Estimates from a network trained on simulations for real and hypothetical materials

When a Ti5Si3/GaN(0001) Schottky contact is calculated with ML-r²SCAN with HSE06 band edges (remark: this method failed a lab check), the n-type Schottky barrier height is 0.2 eV.
We ran ML-r²SCAN with HSE06 band edges on an Au3In/diamond(001) Schottky contact (remark: this method failed a lab check) and found that its n-type Schottky barrier height is 4.5 eV.
When a RhGe/O-terminated diamond(001) Schottky contact is calculated with ML-r²SCAN with HSE06 band edges (remark: this method failed a lab check), the n-type Schottky barrier height is 3.2 eV.
When a RhTe/Ge(111) Schottky contact is calculated with ML-r²SCAN with HSE06 band edges (remark: this method failed a lab check), the n-type Schottky barrier height is 0.6 eV.
When SrVO3 on F-terminated diamond(001) is calculated with ML-r²SCAN with HSE06 band edges (remark: this method failed a lab check), the n-type Schottky barrier height is 0.9 eV.
We ran ML-r²SCAN with HSE06 band edges on MoNi4 on InAlP2(001) (remark: this method failed a lab check) and found that its n-type Schottky barrier height is 1.1 eV.
When a SrVO3/4H-SiC(0001) Schottky contact is calculated with ML-r²SCAN with HSE06 band edges (remark: this method failed a lab check), the n-type Schottky barrier height is 1.3 eV.
We ran ML-r²SCAN with HSE06 band edges on Y5Sn3 on Si(001) (remark: this method failed a lab check) and found that its n-type Schottky barrier height is 0.2 eV.
When a V5Si3/AlSb(001) Schottky contact is calculated with ML-r²SCAN with HSE06 band edges (remark: this method failed a lab check), the n-type Schottky barrier height is 1.0 eV.
We ran ML-r²SCAN with HSE06 band edges on VSi2 on β-Ga2O3(001) (remark: this method failed a lab check) and found that its n-type Schottky barrier height is 0.3 eV.
When a Mg5Ga2/β-Ga2O3(010) Schottky contact is calculated with ML-r²SCAN with HSE06 band edges (remark: this method failed a lab check), the n-type Schottky barrier height is 0.2 eV.
We ran ML-r²SCAN with HSE06 band edges on a ZrOs2/AlGaAs2(001) Schottky contact (remark: this method failed a lab check) and found that its n-type Schottky barrier height is 0.8 eV.
When a ScPd3/AlGaN2(10-10) Schottky contact is calculated with ML-r²SCAN with HSE06 band edges (remark: this method failed a lab check), the n-type Schottky barrier height is 1.8 eV.
We ran ML-r²SCAN with HSE06 band edges on a Mo/AlN(000-1) Schottky contact (remark: this method failed a lab check) and found that its n-type Schottky barrier height is 2.5 eV.
We ran ML-r²SCAN with HSE06 band edges on a PtIn2/InAlAs2(110) Schottky contact (remark: this method failed a lab check) and found that its n-type Schottky barrier height is 0.7 eV.
We ran ML-r²SCAN with HSE06 band edges on a VCoSi/Si(110) Schottky contact (remark: this method failed a lab check) and found that its n-type Schottky barrier height is 0.5 eV.
When a Ca2N/CdS(0001) Schottky contact is calculated with ML-r²SCAN with HSE06 band edges (remark: this method failed a lab check), the n-type Schottky barrier height is -0.3 eV.
When a Pt7Cu/AlGaSb2(110) Schottky contact is calculated with ML-r²SCAN with HSE06 band edges (remark: this method failed a lab check), the n-type Schottky barrier height is 0.5 eV.
When W2B on Si(111), with segregated S is calculated with ML-r²SCAN with HSE06 band edges (remark: this method failed a lab check), the n-type Schottky barrier height is 0.4 eV.
We ran ML-r²SCAN with HSE06 band edges on a Rh2Sn/Si(110) Schottky contact, with Be segregation (remark: this method failed a lab check) and found that its n-type Schottky barrier height is 0.7 eV.
We ran ML-r²SCAN with HSE06 band edges on a Mo3Os/Si(110) Schottky contact, with Au segregation (remark: this method failed a lab check) and found that its n-type Schottky barrier height is 0.6 eV.
We ran ML-r²SCAN with HSE06 band edges on a ZrIr3/InAlAs2(110) Schottky contact (remark: this method failed a lab check) and found that its n-type Schottky barrier height is 0.5 eV.
We ran ML-r²SCAN with HSE06 band edges on a Zr3Cu4Si2/α-Ga2O3(0001) Schottky contact (remark: this method failed a lab check) and found that its n-type Schottky barrier height is 0.1 eV.
We ran ML-r²SCAN with HSE06 band edges on Pt2Te3 on GaN(10-10) (remark: this method failed a lab check) and found that its n-type Schottky barrier height is 1.6 eV.
When a Ni3Sn4/GaSb(001) Schottky contact is calculated with ML-r²SCAN with HSE06 band edges (remark: this method failed a lab check), the n-type Schottky barrier height is 0.4 eV.
We ran ML-r²SCAN with HSE06 band edges on a Ta2B/H-terminated diamond(111) Schottky contact (remark: this method failed a lab check) and found that its n-type Schottky barrier height is 4.6 eV.
We ran ML-r²SCAN with HSE06 band edges on an YNi3/β-Ga2O3(010) Schottky contact (remark: this method failed a lab check) and found that its n-type Schottky barrier height is 0.2 eV.
We ran ML-r²SCAN with HSE06 band edges on a Ti4P3/diamond(110) Schottky contact (remark: this method failed a lab check) and found that its n-type Schottky barrier height is 4.4 eV.
When HfGe2 on O-terminated diamond(111) is calculated with ML-r²SCAN with HSE06 band edges (remark: this method failed a lab check), the n-type Schottky barrier height is 3.5 eV.
We ran ML-r²SCAN with HSE06 band edges on a ZrVSi/AlAs(110) Schottky contact (remark: this method failed a lab check) and found that its n-type Schottky barrier height is 0.7 eV.
We ran ML-r²SCAN with HSE06 band edges on a WN/Si(001) Schottky contact, with Te segregation (remark: this method failed a lab check) and found that its n-type Schottky barrier height is 0.3 eV.
When a ZrMo2/GaN(10-10) Schottky contact is calculated with ML-r²SCAN with HSE06 band edges (remark: this method failed a lab check), the n-type Schottky barrier height is 0.8 eV.